Crystal & Method & Rigid work of separation [J/m2] \\
\hline
Cu (100)/single-layer WSSe (S side down) junction & ML-r2SCAN+rVV10 & 0.96 \\
Ti (0001)/single-layer HfSe$_{2}$ junction & ML-r2SCAN+rVV10 & 2.32 \\
VSe$_{2}$/single-layer MoSSe (S side down) junction & ML-r2SCAN+rVV10 & 0.31 \\
monolayer GeS on Mg(0001) & ML-r2SCAN+rVV10 & 0.69 \\